Neural-network predictions for real and hypothetical materials (not first-principles results).

[ML-r2SCAN+U] VAsO4 [Cmcm, orthorhombic], at 300 K: κ_lat without phonon-isotope scattering = 16.5 W/mK
[ML-r²SCAN] LiIrCdH6 [F-43m, cubic], at 300 K: κ_lat without phonon-isotope scattering = 3.4 W/mK
[ML-r2SCAN+rVV10] BiAl2S4 [P4/nnc, tetragonal]: κL (avg., isotopically pure, 300 K, r2SCAN-BTE) = 5.5 W/mK
[ML-r²SCAN] CAsH [P63/mmc, hexagonal], temperature: 300: κL (avg., isotopically pure, 300 K, r2SCAN-BTE) = 34 W/mK
[ML-r2SCAN+U] Mg30FeVO32 [P4/mmm, tetragonal], at 300 K: κ_lat without phonon-isotope scattering = 34 W/mK
[ML-r2SCAN+rVV10] Be2STe [R3m, rhombohedral], temperature: 300: κL (avg., isotopically pure, 300 K, r2SCAN-BTE) = 64 W/mK
[ML-r²SCAN] ZnGeSiO5 [C2/c]: κL (avg., isotopically pure, 300 K, r2SCAN-BTE) = 5.2 W/mK
[ML-r2SCAN+rVV10] Ba9As4S15 [R3m, rhombohedral], at 300 K: κ_lat without phonon-isotope scattering = 0.64 W/mK
[ML-r²SCAN] SrGeSeO6 [P312, trigonal], at 300 K: κ_lat without phonon-isotope scattering = 11.0 W/mK
[ML-r²SCAN] LiInGe2N4 [Pmn21, orthorhombic]: κL (avg., isotopically pure, 300 K, r2SCAN-BTE) = 43 W/mK
[ML-r²SCAN] Ra6Lu2W3O18 [R-3m], at 300 K: κ_lat without phonon-isotope scattering = 2.52 W/mK
[ML-r²SCAN] Na3Ca3InAs12O36 [P-1], at 300 K: κ_lat without phonon-isotope scattering = 2.00 W/mK
[ML-r2SCAN+rVV10] FrMg4Bi2Sb [P4/mmm]: κL (avg., isotopically pure, 300 K, r2SCAN-BTE) = 1.87 W/mK
[ML-r2SCAN+rVV10] Cs3In2As3 [Cmme, orthorhombic]: κL (avg., isotopically pure, 300 K, r2SCAN-BTE) = 0.64 W/mK
[ML-r²SCAN] Ca3SnSe4 [Pmmm, orthorhombic]: κL (avg., isotopically pure, 300 K, r2SCAN-BTE) = 4.0 W/mK
[ML-r²SCAN] InOs3F15 [R-3c], at 300 K: κ_lat without phonon-isotope scattering = 2.30 W/mK
[ML-r2SCAN+rVV10] LiTmS2 [R-3m, rhombohedral], at 300 K: κ_lat without phonon-isotope scattering = 3.4 W/mK
[ML-r2SCAN+U+rVV10] Cs4Mn3Cl10 [I4/mmm, tetragonal], at 300 K: κ_lat without phonon-isotope scattering = 0.91 W/mK
[ML-r2SCAN+rVV10] OsSbSe [P21/c]: κL (avg., isotopically pure, 300 K, r2SCAN-BTE) = 24.5 W/mK
[ML-r²SCAN] GaSbTe [R-3m, rhombohedral], at 300 K: κ_lat without phonon-isotope scattering = 6.6 W/mK
[ML-r2SCAN+rVV10] HfScS6 [Pm, monoclinic], temperature: 300: κL (avg., isotopically pure, 300 K, r2SCAN-BTE) = 6.4 W/mK
[ML-r²SCAN] Nd2GeO5 [Pnnm, orthorhombic]: κL (avg., isotopically pure, 300 K, r2SCAN-BTE) = 4.1 W/mK
[ML-r2SCAN+rVV10] Mo2SeSO2 [P-1], temperature: 300: κL (avg., isotopically pure, 300 K, r2SCAN-BTE) = 35 W/mK
[ML-r²SCAN] Ba4Al6O13 [I-43m, cubic], at 300 K: κ_lat without phonon-isotope scattering = 1.60 W/mK